# Output of a DFT surrogate for known or invented materials (not simulated directly)

[ML-r2SCAN+rVV10 with HSE06 band edges] P-6m2 ZrTe(10-11) contact on P213 RuGe(110) (remark: this method failed a lab check): E_c − E_F at the interface = 0.36 eV
[ML-r2SCAN+rVV10 with HSE06 band edges] P63/mmc Ti3Al(10-10) contact on F-43m BAs(110) (remark: this method failed a lab check): E_c − E_F at the interface = 1.10 eV
[ML-r2SCAN+rVV10 with HSE06 band edges] Pm-3m HoTl(111) contact on Pnma SrCaGe(001) (remark: this method failed a lab check; 4f levels left out): E_c − E_F at the interface = 0.47 eV
[ML-r2SCAN+rVV10 with HSE06 band edges] I4/mmm In(101) contact on F-43m AlSb(100) (remark: this method failed a lab check): E_c − E_F at the interface = 1.12 eV
[ML-r2SCAN+rVV10 with HSE06 band edges] P21/m ZrTe3(001) on I4/mmm La2O2Te(103) (remark: this method failed a lab check): E_c − E_F at the interface = 2.59 eV
[ML-r2SCAN+rVV10 with HSE06 band edges] Pm-3m ErMg(100) contact on F-43m InP(110), fit 3 (remark: this method failed a lab check; 4f levels left out): E_c − E_F at the interface = 0.40 eV
[ML-r2SCAN+rVV10 with HSE06 band edges] I41/amd Sn(110) contact on P-43m Cu3VS4(110) (remark: this method failed a lab check): E_c − E_F at the interface = 1.04 eV
[ML-r2SCAN+rVV10 with HSE06 band edges] P63/mmc C(0001) contact on P-62m CaAgP(10-10) (remark: this method failed a lab check): E_c − E_F at the interface = 0.35 eV
[ML-r2SCAN+rVV10 with HSE06 band edges] Pm-3m VRh3(100) contact on P-4m2 AlInP2(112) [zincblende (110)] (remark: this method failed a lab check): E_c − E_F at the interface = 0.98 eV
[ML-r2SCAN+rVV10 with HSE06 band edges] Fm-3m Ag(111) contact on F-43m AlSb(111)A, fit 3 (remark: this method failed a lab check): E_c − E_F at the interface = 0.97 eV
[ML-r2SCAN+rVV10 with HSE06 band edges] Fm-3m Ag(100) contact on Pm-3m Rb3AuO(110) (remark: this method failed a lab check): E_c − E_F at the interface = 0.66 eV
[ML-r2SCAN+rVV10 with HSE06 band edges] Pmmn CuTe(001) contact on P21 Te2O5(001) (remark: this method failed a lab check): E_c − E_F at the interface = 0.37 eV
[ML-r2SCAN+rVV10 with HSE06 band edges] P63/mmc Ta2GaC(0001) contact on Fd-3m Ge(110), fit 2 (remark: this method failed a lab check): E_c − E_F at the interface = 0.50 eV
[ML-r2SCAN+rVV10 with HSE06 band edges] Fm-3m TbAs(100) contact on P63mc CdSe(10-10) (remark: this method failed a lab check; 4f levels left out): E_c − E_F at the interface = 0.21 eV
[ML-r2SCAN+rVV10 with HSE06 band edges] P21/c Co2Al9(001) contact on I-42d AgGaTe2(101) (remark: this method failed a lab check): E_c − E_F at the interface = 0.50 eV
[ML-r2SCAN+rVV10 with HSE06 band edges] Fm-3m ZrN(100) contact on C2/m SrBi2O4(100) (remark: this method failed a lab check): E_c − E_F at the interface = 0.06 eV
[ML-r2SCAN+rVV10 with HSE06 band edges] R3m NiS(02-21) on Pmc21 AlGaN2(100) [wurtzite (11-20)], fit 2 (remark: this method failed a lab check): E_c − E_F at the interface = 2.19 eV
[ML-r2SCAN+rVV10 with HSE06 band edges] Cmcm HfSi2(010) contact on I4/mmm Ca2ZnN2(001) (remark: this method failed a lab check): E_c − E_F at the interface = 0.59 eV
[ML-r2SCAN+rVV10 with HSE06 band edges] Pbam Y4C5(110) contact on R-3m RbErO2(10-14) (remark: this method failed a lab check; 4f levels left out): E_c − E_F at the interface = 1.34 eV
[ML-r2SCAN+rVV10 with HSE06 band edges] Pbcn W2C(010) contact on Fm-3m ZrO2(111) (remark: this method failed a lab check): E_c − E_F at the interface = 1.28 eV
[ML-r2SCAN+rVV10 with HSE06 band edges] I4/mcm Mo2B(001) contact on F-43m AlAs(110) (remark: this method failed a lab check): E_c − E_F at the interface = 0.66 eV
[ML-r2SCAN+rVV10 with HSE06 band edges] Pm-3m HfIr3(111) contact on Pnma Sb2Se3(100) (remark: this method failed a lab check): E_c − E_F at the interface = 0.70 eV
[ML-r2SCAN+rVV10 with HSE06 band edges] I41md NbP(001) contact on Fd-3m Ge(110), fit 2 (remark: this method failed a lab check): E_c − E_F at the interface = 0.78 eV
[ML-r2SCAN+rVV10 with HSE06 band edges] Pmmn Cu3Al(100) contact on Fm-3m SrSe(100), fit 2 (remark: this method failed a lab check): E_c − E_F at the interface = 1.11 eV